# Values estimated by a neural network for materials that may not exist

With ML-r²SCAN, we obtain for Al3Ag2Sn3Pt18Au4 (C2/m) a permittivity at 633 nm (ε1) of -7.

With ML-r²SCAN, we obtain for Ge1 Ti5 (Cmmm, #65) a permittivity at 633 nm (ε1) of 2.

With ML-r²SCAN, we obtain for Ga5 Hf1 Ni2 (I4/mmm, #139) a permittivity at 633 nm (ε1) of 3.

Calculations on Ge1 Sc2 Se1 (Pmmn, #59) with ML-r2SCAN+rVV10 yield a permittivity at 633 nm (ε1) of 6.

With ML-r²SCAN, we obtain for Co4 Mo1 Nb5 (P4/mmm, #123) a permittivity at 633 nm (ε1) of 7.

Calculations on Al1 Fe2 Ti3 (P4/mmm, #123) with ML-r²SCAN yield a permittivity at 633 nm (ε1) of 6.

With ML-r²SCAN, we obtain for Ag1 Ba2 Y1 (P4mm, #99) a permittivity at 633 nm (ε1) of -5.

Calculations on Hf1 Si4 Y2 Zn6 (R-3m, #166) with ML-r²SCAN yield a permittivity at 633 nm (ε1) of 7.